Estimates, from a fitted model

For each compound: ML-estimated room-temperature thermal conductivity [W/(m K)]; ML-estimated shear modulus [GPa]; ML-estimated highest optical mode frequency [cm⁻¹]
Cs2SnI0.24Cl5.76 is 0.67, 5.5, 316
Ge0.9386Si0.0494Al0.014Na0.007S2 is 3.0, 14.5, 503
Eu(HS)3 is 2.1, 14.6, 1873
EuH5C2S2O3 is 1.6, 12.0, 2862
AlAg3Se2S is 0.26, 14.0, 415
V4Cu3O13 is 2.9, 31.3, 985
GeSe0.42S0.58 is 1.4, 21.5, 302
Ca2RuSe4 is 1.2, 19.8, 282
Zn0.8Mg0.2Se is 4.4, 25.0, 307
Ba3Ta2Pd9 is 12, 33.8, 229
In3HgBr11 is 0.50, 6.2, 241
LiSnSb is 6.6, 18.0, 259
BaP2Sn is 2.7, 23.4, 342
MgSiSb2 is 10, 21.9, 356
ZnCr5Te8 is 1.7, 24.2, 252
Cu3NbS3.23Te0.77 is 2.6, 26.4, 425
YMnCu0.1Sb0.9 is 2.1, 40.3, 230
CaLuFeCuO5 is 4.3, 68, 673
Sr3In2As4 is 1.5, 26.7, 220
Re3Se4F [P-1] is 1.4, 20.3, 422
Tb0.9Ho0.1CuAs2 is 16, 39.9, 225
Mn3Ge2Te6 is 1.6, 14.5, 270
Ca1.008Mg0.984Fe0.005Cu0.0004Mn0.0026C2O6 is 5.7, 47.1, 1474
Ta2Be17 is 51, 149, 829